{"formula": "Tm2S3", "sg": "Pnma", "xc": "ML-r2SCAN shifted to the HSE06 gap", "theoretical maximum power conversion efficiency of a 0.5 μm thick solar cell from direct absorption [%]": 14}
{"formula": "Cs3Na2Br5", "sg": "Immm", "xc": "ML-r2SCAN+rVV10 shifted to the HSE06 gap", "theoretical maximum power conversion efficiency of a 0.5 μm thick solar cell from direct absorption [%]": 0}
{"formula": "S16H10", "sg": "P21/c", "xc": "ML-r2SCAN+rVV10 shifted to the HSE06 gap", "theoretical maximum power conversion efficiency of a 0.5 μm thick solar cell from direct absorption [%]": 2}
{"formula": "cubic aluminum trifluoride", "xc": "ML-r2SCAN shifted to the HSE06 gap", "theoretical maximum power conversion efficiency of a 0.5 μm thick solar cell from direct absorption [%]": 0}
{"formula": "YAl2AgIr2Se8", "sg": "Pnma", "xc": "ML-r2SCAN shifted to the HSE06 gap", "theoretical maximum power conversion efficiency of a 0.5 μm thick solar cell from direct absorption [%]": 21}
{"formula": "YSeCl", "sg": "Pnma", "xc": "ML-r2SCAN+rVV10 shifted to the HSE06 gap", "theoretical maximum power conversion efficiency of a 0.5 μm thick solar cell from direct absorption [%]": 1}
{"formula": "Cs2CuCl5", "sg": "I4mm", "xc": "ML-r2SCAN+rVV10 shifted to the HSE06 gap", "theoretical maximum power conversion efficiency of a 0.5 μm thick solar cell from direct absorption [%]": 27}
{"formula": "AuBiCl6", "sg": "C2/m", "xc": "ML-r2SCAN+rVV10 shifted to the HSE06 gap", "theoretical maximum power conversion efficiency of a 0.5 μm thick solar cell from direct absorption [%]": 11}
{"formula": "CdMn2UO6", "sg": "Ibca", "xc": "ML-r2SCAN+U shifted to the HSE06 gap", "theoretical maximum power conversion efficiency of a 0.5 μm thick solar cell from direct absorption [%]": 14}
{"formula": "Li2HI", "sg": "P3m1", "xc": "ML-r2SCAN+rVV10 shifted to the HSE06 gap", "theoretical maximum power conversion efficiency of a 0.5 μm thick solar cell from direct absorption [%]": 0}
{"formula": "KBiTe2", "sg": "Fd-3m", "xc": "ML-r2SCAN shifted to the HSE06 gap", "theoretical maximum power conversion efficiency of a 0.5 μm thick solar cell from direct absorption [%]": 19}
{"formula": "Sr2CuSi2O7", "sg": "P-421m", "xc": "ML-r2SCAN shifted to the HSE06 gap", "theoretical maximum power conversion efficiency of a 0.5 μm thick solar cell from direct absorption [%]": 0}
{"formula": "AlIn5Cu2PbI12", "sg": "P-1", "xc": "ML-r2SCAN+rVV10 shifted to the HSE06 gap", "theoretical maximum power conversion efficiency of a 0.5 μm thick solar cell from direct absorption [%]": 13}
{"formula": "Al2TlZnIr3S9", "sg": "Cc", "xc": "ML-r2SCAN shifted to the HSE06 gap", "theoretical maximum power conversion efficiency of a 0.5 μm thick solar cell from direct absorption [%]": 18}
{"formula": "LaBiO2Se", "sg": "P21/m", "xc": "ML-r2SCAN shifted to the HSE06 gap", "theoretical maximum power conversion efficiency of a 0.5 μm thick solar cell from direct absorption [%]": 2}
{"formula": "Tl3YS3", "sg": "P21/m", "xc": "ML-r2SCAN+rVV10 shifted to the HSE06 gap", "theoretical maximum power conversion efficiency of a 0.5 μm thick solar cell from direct absorption [%]": 10}